At the ML-HSE06 hybrid DFT level, trigonal Bi2TePIrS3 (P321, trigonal) shows an estimated energy gap of 0.97 eV.
At the ML-HSE06 hybrid DFT level, InEu2TaO6 (R-3m) shows an estimated energy gap of 0.63 eV.